Task: estimate the ML-r2SCAN + spin-orbit coupling result for Ag2I4KNa [No. 23].
Answer: spin-splitting parameter α of the valence band 0.0993 eV Å

Task: estimate the ML-r2SCAN + spin-orbit coupling result for SrTh(PO4)2 [R3m].
Answer: spin-splitting parameter α of the valence band 0.0908 eV Å

Q: What does ML-r2SCAN + spin-orbit coupling give for Ra2Ti2Zn5SO10 [P63mc]?
A: The spin-splitting parameter α of the valence band is 0.0767 eV Å.

Q: What does ML-r2SCAN + spin-orbit coupling give for F2K2N4O8Pt [No. 14]?
A: The spin-splitting parameter α of the valence band is 0.0000 eV Å.

Q: What does ML-r2SCAN + spin-orbit coupling give for Be2HfO4 [No. 148]?
A: The spin-splitting parameter α of the valence band is 0.0000 eV Å.

Task: estimate the ML-r2SCAN + spin-orbit coupling result for Br6Cs2Po [No. 87].
Answer: spin-splitting parameter α of the valence band 0.0000 eV Å

Task: estimate the ML-r2SCAN + spin-orbit coupling result for Na2NbO2(AsO4) [C2/c].
Answer: spin-splitting parameter α of the valence band 0.0000 eV Å

Q: What does ML-r2SCAN + spin-orbit coupling give for K2CdIBr3 [P21/m]?
A: The spin-splitting parameter α of the valence band is 0.0000 eV Å.

Task: estimate the ML-r2SCAN + spin-orbit coupling result for MgSb2 [No. 14].
Answer: spin-splitting parameter α of the valence band 0.0000 eV Å

Q: What does ML-r2SCAN + spin-orbit coupling give for SrCdTa2O7 [P-1]?
A: The spin-splitting parameter α of the valence band is 0.0000 eV Å.

Task: estimate the ML-r2SCAN + spin-orbit coupling result for Ca2SnAsAl [Cmc21].
Answer: spin-splitting parameter α of the valence band 0.3380 eV Å

Q: What does ML-r2SCAN + spin-orbit coupling give for C6H6PtN5 [No. 147]?
A: The spin-splitting parameter α of the valence band is 0.0000 eV Å.

Q: What does ML-r2SCAN + spin-orbit coupling give for Bi3Cl16PRb3Tl [No. 143]?
A: The spin-splitting parameter α of the valence band is 0.0816 eV Å.

Task: estimate the ML-r2SCAN + spin-orbit coupling result for AgGe2InO6 [No. 15].
Answer: spin-splitting parameter α of the valence band 0.0000 eV Å

Q: What does ML-r2SCAN + spin-orbit coupling give for H7N3O2Rh2 [No. 2]?
A: The spin-splitting parameter α of the valence band is 0.0000 eV Å.

Task: estimate the ML-r2SCAN + spin-orbit coupling result for B2O4Ra [No. 60].
Answer: spin-splitting parameter α of the valence band 0.0000 eV Å